Estimated by a model fitted to DFT

According to estimated HSE06, Ta on Hf's site next to interstitial Fe in HfO2 (Pca21) has a defect-pair binding energy for Ta_Hf(0) + Fe_i(0) → Ta_Hf–Fe_i(0) of 0.45 eV. At the surrogate HSE06 level, potassium in place of one gallium atom next to a selenium atom occupying a nitrogen site in wurtzite GaN (remark: shallow levels aren't counted) shows a +2/+1 level, VBM-referenced of 0.05 eV. According to surrogate HSE06, a complex of C at an O site and Mn at an Al site in α-Al2O3 (R-3c) (remark: shallow levels aren't counted) has a position of the +4/+3 level above the VBM of 1.36 eV.